Pb_Al in rhombohedral Al3NaO6H2 (R-3m) was studied in an ML model of the study of a defect (r²SCAN+rVV10, against HSE06's band edges) (remark: further charges may be stable), where its mid-gap defect formation energy in the most favourable chemical-potential limit equals 3.0 eV.

M-LiTa3O8 (110) on cubic MnS (100) was studied in ML-r²SCAN+rVV10 with HSE06 band edges, where its valence band step from MnS to LiTa3O8 equals -3.4 eV.

the interface of Al0.875Ga0.125As with AlP on AlP0.875Sb0.125(001) was studied in ML-HSE06 with spin–orbit coupling (remark: this method failed a lab check), where its conduction band step from Al0.875Ga0.125As to AlP equals -0.4 eV.

Within ML-r2SCAN meta-GGA, the (11-20) surface of rhombohedral In4Ag3LiS8 (R-3m) is found to have a surface energy of 0.4 J m-2.